| Formula | Method | Remark | Result |
|---|---|---|---|
| AlAs/ZnSe₀.₇₅S₀.₂₅ heterostructure on GaAs(110) | ML-HSE06+SOC | this method failed a lab check | ΔEv (AlAs relative to ZnS₀.₂₅Se₀.₇₅) 0.63 eV |
| In₀.₅Al₀.₁₂₅Ga₀.₃₇₅As/In₀.₃₇₅Ga₀.₆₂₅As₀.₂₅P₀.₇₅ heterostructure on GaAs(001) | ML-HSE06+SOC | this method failed a lab check | ΔEv (In₀.₅Al₀.₁₂₅Ga₀.₃₇₅As relative to In₀.₃₇₅Ga₀.₆₂₅As₀.₂₅P₀.₇₅) 0.41 eV |
| In₀.₈₁₂₅Ga₀.₁₈₇₅As₀.₄₃₇₅P₀.₅₆₂₅/Mg₀.₅₆₂₅Zn₀.₄₃₇₅S heterostructure on GaAs(001) | ML-HSE06+SOC | this method failed a lab check | ΔEv (In₀.₈₁₂₅Ga₀.₁₈₇₅As₀.₄₃₇₅P₀.₅₆₂₅ relative to Zn₀.₄₃₇₅Mg₀.₅₆₂₅S) 1.94 eV |
| In₀.₆₂₅Al₀.₃₇₅As₀.₆₂₅Sb₀.₃₇₅/Mg₀.₈₇₅Hg₀.₁₂₅S heterostructure on InP(001) | ML-HSE06+SOC | this method failed a lab check | ΔEv (In₀.₆₂₅Al₀.₃₇₅As₀.₆₂₅Sb₀.₃₇₅ relative to Hg₀.₁₂₅Mg₀.₈₇₅S) 2.20 eV |
| Ga₀.₂₅Al₀.₇₅As/In₀.₁₈₇₅Al₀.₁₈₇₅Ga₀.₆₂₅P heterostructure on AlP₀.₆₂₅Sb₀.₃₇₅(001) | ML-HSE06+SOC | this method failed a lab check | ΔEv (Al₀.₇₅Ga₀.₂₅As relative to In₀.₁₈₇₅Al₀.₁₈₇₅Ga₀.₆₂₅P) 0.00 eV |
| Ge₀.₂₅Si₀.₇₅/Ge₀.₃₇₅Si₀.₆₂₅ heterostructure on Si₀.₅Ge₀.₅(001) | ML-HSE06+SOC | this method failed a lab check | ΔEv (Si₀.₇₅Ge₀.₂₅ relative to Si₀.₆₂₅Ge₀.₃₇₅) -0.06 eV |
| InP₀.₄₃₇₅As₀.₅₆₂₅/GaSb₀.₁₈₇₅As₀.₈₁₂₅ heterostructure on InP(110) | ML-HSE06+SOC | this method failed a lab check | ΔEv (InAs₀.₅₆₂₅P₀.₄₃₇₅ relative to GaAs₀.₈₁₂₅Sb₀.₁₈₇₅) -0.32 eV |
| Ge₀.₆₅₆₂₅Si₀.₃₄₃₇₅/Ge₀.₇₅Si₀.₂₅ heterostructure on Si₀.₀₆₂₅Ge₀.₉₃₇₅(001) | ML-HSE06+SOC | this method failed a lab check | ΔEv (Si₀.₃₄₃₇₅Ge₀.₆₅₆₂₅ relative to Si₀.₂₅Ge₀.₇₅) -0.05 eV |
| In₀.₂₅Ga₀.₇₅As₀.₃₇₅Sb₀.₆₂₅/Al₀.₅Ga₀.₅As₀.₃₁₂₅Sb₀.₆₈₇₅ heterostructure on GaSb(001) | ML-HSE06+SOC | this method failed a lab check | ΔEv (In₀.₂₅Ga₀.₇₅As₀.₃₇₅Sb₀.₆₂₅ relative to Al₀.₅Ga₀.₅As₀.₃₁₂₅Sb₀.₆₈₇₅) 0.17 eV |
| GaSb₀.₆₂₅P₀.₃₇₅/Mg₀.₈₁₂₅Hg₀.₁₈₇₅Se heterostructure on InP(001) | ML-HSE06+SOC | this method failed a lab check | ΔEv (GaP₀.₃₇₅Sb₀.₆₂₅ relative to Hg₀.₁₈₇₅Mg₀.₈₁₂₅Se) 1.68 eV |
| Ga₀.₅In₀.₅As/Ga₀.₁₂₅In₀.₈₇₅P heterostructure on GaAs(001) | ML-HSE06+SOC | this method failed a lab check | ΔEv (In₀.₅Ga₀.₅As relative to In₀.₈₇₅Ga₀.₁₂₅P) 0.51 eV |
| InAs/Al₀.₅In₀.₅Sb heterostructure on In₀.₃₁₂₅Al₀.₆₈₇₅Sb(001) | ML-HSE06+SOC | this method failed a lab check | ΔEv (InAs relative to In₀.₅Al₀.₅Sb) -0.25 eV |
| Hg₀.₅₆₂₅Zn₀.₄₃₇₅S₀.₃₁₂₅Te₀.₆₈₇₅/AlSb₀.₈₁₂₅As₀.₁₈₇₅ heterostructure on GaSb(110) | ML-HSE06+SOC | this method failed a lab check | ΔEv (Hg₀.₅₆₂₅Zn₀.₄₃₇₅S₀.₃₁₂₅Te₀.₆₈₇₅ relative to AlAs₀.₁₈₇₅Sb₀.₈₁₂₅) -0.18 eV |
| Ga₀.₅In₀.₅P/Ga₀.₁₈₇₅In₀.₈₁₂₅As heterostructure on GaP(110) | ML-HSE06+SOC | this method failed a lab check | ΔEv (In₀.₅Ga₀.₅P relative to In₀.₈₁₂₅Ga₀.₁₈₇₅As) -0.80 eV |
| Si/In₀.₁₂₅Ga₀.₈₇₅As₀.₈₇₅P₀.₁₂₅ heterostructure on Si₀.₈₇₅Sn₀.₁₂₅(110) | ML-HSE06+SOC | this method failed a lab check | ΔEv (Si relative to In₀.₁₂₅Ga₀.₈₇₅As₀.₈₇₅P₀.₁₂₅) -0.21 eV |
| Ga₀.₉₃₇₅Al₀.₀₆₂₅P/Zn₀.₃₁₂₅Cd₀.₄₃₇₅Mg₀.₂₅S heterostructure on GaAs(001) | ML-HSE06+SOC | this method failed a lab check | ΔEv (Al₀.₀₆₂₅Ga₀.₉₃₇₅P relative to Zn₀.₃₁₂₅Cd₀.₄₃₇₅Mg₀.₂₅S) 1.35 eV |
| Al₀.₇₅Ga₀.₂₅As₀.₄₃₇₅P₀.₅₆₂₅/GaSb₀.₀₆₂₅As₀.₉₃₇₅ heterostructure on GaAs(001) | ML-HSE06+SOC | this method failed a lab check | ΔEv (Al₀.₇₅Ga₀.₂₅As₀.₄₃₇₅P₀.₅₆₂₅ relative to GaAs₀.₉₃₇₅Sb₀.₀₆₂₅) -0.74 eV |
| Hg0.0625Cd0.9375S0.25Se0.75/Al0.0625Ga0.9375Sb on Zn0.625Cd0.375Se(001) | ML-HSE06+SOC | this method failed a lab check | ΔEv (Hg₀.₀₆₂₅Cd₀.₉₃₇₅S₀.₂₅Se₀.₇₅ relative to Al₀.₀₆₂₅Ga₀.₉₃₇₅Sb) -1.61 eV |
| GaSb₀.₆₈₇₅As₀.₃₁₂₅/InP heterostructure on InAs₀.₄₃₇₅P₀.₅₆₂₅(110) | ML-HSE06+SOC | this method failed a lab check | ΔEv (GaAs₀.₃₁₂₅Sb₀.₆₈₇₅ relative to InP) 0.89 eV |
| In₀.₁₂₅Ga₀.₈₇₅P₀.₉₃₇₅Sb₀.₀₆₂₅/In₀.₃₇₅Al₀.₅Ga₀.₁₂₅P heterostructure on GaAs(001) | ML-HSE06+SOC | this method failed a lab check | ΔEv (In₀.₁₂₅Ga₀.₈₇₅P₀.₉₃₇₅Sb₀.₀₆₂₅ relative to In₀.₃₇₅Al₀.₅Ga₀.₁₂₅P) 0.52 eV |
| Al₀.₇₅Ga₀.₂₅As₀.₅P₀.₅/Zn₀.₈₁₂₅Hg₀.₁₈₇₅Se heterostructure on Si(110) | ML-HSE06+SOC | this method failed a lab check | ΔEv (Al₀.₇₅Ga₀.₂₅As₀.₅P₀.₅ relative to Hg₀.₁₈₇₅Zn₀.₈₁₂₅Se) 0.01 eV |
| Ga₀.₂₅In₀.₇₅As/Al₀.₂₅In₀.₇₅P heterostructure on In₀.₅Al₀.₅As(001) | ML-HSE06+SOC | this method failed a lab check | ΔEv (In₀.₇₅Ga₀.₂₅As relative to In₀.₇₅Al₀.₂₅P) 0.57 eV |
| Al₀.₇₅Ga₀.₂₅As₀.₃₁₂₅P₀.₆₈₇₅/Al₀.₃₇₅Ga₀.₆₂₅As₀.₄₃₇₅P₀.₅₆₂₅ heterostructure on GaP(001) | ML-HSE06+SOC | this method failed a lab check | ΔEv (Al₀.₇₅Ga₀.₂₅As₀.₃₁₂₅P₀.₆₈₇₅ relative to Al₀.₃₇₅Ga₀.₆₂₅As₀.₄₃₇₅P₀.₅₆₂₅) -0.31 eV |
| Hg0.625Cd0.375Te/Cd0.75Mg0.25Te on CdTe(001) | ML-HSE06+SOC | this method failed a lab check | ΔEv (Hg₀.₆₂₅Cd₀.₃₇₅Te relative to Cd₀.₇₅Mg₀.₂₅Te) 0.46 eV |